Approximate values: calculated results with some random noise added.

Checked the approximate r²SCAN+rVV10 with HSE06 band edges conduction band offset of the film with respect to the substrate for a Bi2O2Se(101)/LuNbO4(010) heterostructure and got -0.09 eV.
Note on a tetragonal GeO2(100)/cubic GaN(100) heterostructure: conduction band offset of the film with respect to the substrate with approximate r²SCAN+rVV10 with HSE06 band edges is -0.3 eV.
At the approximate r²SCAN+rVV10 with HSE06 band edges level, the conduction band offset of the film with respect to the substrate for an AlSb(110)/Ba2BiSbO6(10-14) heterostructure is about 0.79 eV.
For reference, the approximate r²SCAN+rVV10 with HSE06 band edges conduction band offset of the film with respect to the substrate for a monoclinic ZrO2(11-1)/CdTe(100) heterostructure is 0.71 eV.
For the conduction band offset of the film with respect to the substrate of a rhombohedral Al2O3(0001)/BaMg2Bi2(0001) heterostructure, approximate r²SCAN+rVV10 with HSE06 band edges yields 2.78 eV.
Note that the approximate r²SCAN+rVV10 with HSE06 band edges conduction band offset of the film with respect to the substrate for a GeSb2Te4(0001)/SrV2O6(100) heterostructure is 0.22 eV.
When a Cs2TeBr6(100)/PtS(101) heterostructure is treated with approximate r²SCAN+rVV10 with HSE06 band edges, the conduction band offset of the film with respect to the substrate is about -0.50 eV.
With exchange and correlation described by approximate r²SCAN+rVV10 with HSE06 band edges, the conduction band offset of the film with respect to the substrate for an AlSb(110)/Ag3AsS3(11-20) heterostructure is 0.4 eV.
Property: conduction band offset of the film with respect to the substrate; system: a LiNbO2(0001)/La4Ti3O12(0001) heterostructure; approximate r²SCAN+rVV10 with HSE06 band edges value: about 1.00 eV.
For Immm K2PtS2(011) on P4mm BaTiO3(100), the conduction band offset of the film with respect to the substrate at the approximate r²SCAN+rVV10 with HSE06 band edges level of theory is 2.0 eV.
Method: approximate r²SCAN+rVV10 with HSE06 band edges; property: conduction band offset of the film with respect to the substrate; structure: P-3m1 AgScSe2(10-12) on P63/mmc LiO(10-10); value: about -1.5 eV.
The short answer is that the approximate r²SCAN+rVV10 with HSE06 band edges conduction band offset of the film with respect to the substrate for a PbS(100)/AlGaAs2(100) [zincblende (110)] heterostructure is -2.0 eV.
Approximate r²SCAN+rVV10 with HSE06 band edges puts the conduction band offset of the film with respect to the substrate for a SnO2(100)/hexagonal MoTe2(0001) heterostructure at -1.4 eV.
Using approximate r²SCAN+rVV10 with HSE06 band edges, we find that the conduction band offset of the film with respect to the substrate for a tetragonal BaTiO3(100)/Cu2CdGeTe4(001) heterostructure is about 1.7 eV.
Modelling P4/nmm LaOF(100) on C2/m Ga2O3(100) with approximate r²SCAN+rVV10 with HSE06 band edges, one finds that the conduction band offset of the film with respect to the substrate is 2.85 eV.
When a CaTe(100)/tetragonal BaTiO3(100) heterostructure is treated with approximate r²SCAN+rVV10 with HSE06 band edges, the conduction band offset of the film with respect to the substrate is 2.10 eV.
Approximate r²SCAN+rVV10 with HSE06 band edges puts the conduction band offset of the film with respect to the substrate for a SrBi2Ta2O9(100)/tetragonal HfO2(001) heterostructure at -2.58 eV.
